Within ML-r2SCAN, the rhombohedral YNi3Ga9 (10-10) surface (R32, #155) is found to have a vacuum work function of 4.25 eV.
the monoclinic VTe2 (20-1) surface (C2, #5) was studied in ML-r2SCAN, where its vacuum work function equals 5.01 eV.
Within ML-r2SCAN, the (116) surface of MgPt2Cu (I4/mmm) is found to have a vacuum work function of 4.53 eV.
The (130) surface of Al3Te (Cmcm) was studied in ML-r²SCAN+rVV10, where its vacuum work function equals 4.11 eV.